* AlxGa1−xAs (x = 0.375)/Si0.21875Ge0.6875Sn0.09375 heterostructure grown on GaAs(001): ML-HSE06 with spin–orbit coupling (remark: this method failed a lab check) CBO (second layer − the first layer) -0.23 eV
* Th2COTe [I-4m2]: ML-r²SCAN bulk modulus K 90 GPa
* La4Si3Bi2O15 [P2_1]: ML-r²SCAN predicted bandgap energy 4.07 eV
* Ti3Pd [Pm-3n], neutral Ti vacancy, Ti-rich: ML-r²SCAN ΔEf 2.29 eV
* Ga2P2O3 [P2/m]: ML-r2SCAN+rVV10 predicted bandgap energy 0.24 eV
* V3CrCo7 [Cmcm]: ML-r²SCAN shear modulus μ 103 GPa
* HgxZn1−xS (x = 0.375)/InxGa1−xP (x = 0.375) heterostructure grown on InAs(001): ML-HSE06 with spin–orbit coupling (remark: this method failed a lab check) VBO (first layer − the second layer) -0.52 eV
* Pm-3m PbTiO3(100) on P63/mmc WSe2(0001), fit 2: ML-r2SCAN+rVV10 with HSE06 band edges VBO (film − the substrate) -0.94 eV
* AgMnVF6 [P321]: ML-r2SCAN+U, with HSE06's ε∞ static k value 7.3
* W [Pm-3n], dilute Mo solute: ML-r²SCAN dissolution energy from the elemental solute 0.04 eV
* GaN/In0.25Al0.3125Ga0.4375N on AlN(0001): ML-HSE06 with spin–orbit coupling (remark: this method failed a lab check) VBO (first layer − the second layer) -0.10 eV
* Ba6InCu [I4/mmm]: ML-r²SCAN bulk modulus K 12.5 GPa